Machine-learning estimates, not calculations

{"compound": "LaRu2 (100)/NaMgF3 (101) interface", "method": "ML-estimated r²SCAN+rVV10", "remark": "this method failed a lab check: work of separation", "work of separation [J/m²]": 0.92}
{"compound": "Pm-3m LaPb3(100) on P42/mnm SnO2(100)", "method": "ML-estimated r²SCAN+rVV10", "remark": "this method failed a lab check: work of separation", "work of separation [J/m²]": 1.89}
{"compound": "TiSi2 (111) (Fddd)/PdSb2 (111) interface", "method": "ML-estimated r²SCAN+rVV10", "work of separation [J/m²]": 2.37}
{"compound": "Pm-3m HfIr3(111) on C2/c Nb2O5(100)", "method": "ML-estimated r²SCAN+rVV10", "remark": "this method failed a lab check: work of separation", "work of separation [J/m²]": 2.13}
{"compound": "TbMg (100)/Ca (110) interface", "method": "ML-estimated r²SCAN+rVV10", "work of separation [J/m²]": 1.48}
{"compound": "TaP (001)/PrAlO3 (01-12) interface", "method": "ML-estimated r²SCAN+rVV10", "remark": "this method failed a lab check: work of separation", "work of separation [J/m²]": 1.9}
{"compound": "PtAl (110)/Hf5Si3 (10-10) interface", "method": "ML-estimated r²SCAN+rVV10", "work of separation [J/m²]": 4.23}
{"compound": "Cmcm InI(001) on P63/mmc MoTe2(0001)", "method": "ML-estimated r²SCAN+rVV10", "work of separation [J/m²]": 0.29}
{"compound": "YSb (100)/TiO2 (100) (P4_2/mnm) interface", "method": "ML-estimated r²SCAN+rVV10", "remark": "this method failed a lab check: work of separation", "work of separation [J/m²]": 1.21}
{"compound": "Ta3B2 (100)/Ag3Sn (001) interface", "method": "ML-estimated r²SCAN+rVV10", "work of separation [J/m²]": 2.56}
{"compound": "Sn (110)/ZrN (100) interface", "method": "ML-estimated r²SCAN+rVV10", "work of separation [J/m²]": 1.42}
{"compound": "CuS (0001)/WSi2 (001) interface", "method": "ML-estimated r²SCAN+rVV10", "work of separation [J/m²]": 2.14}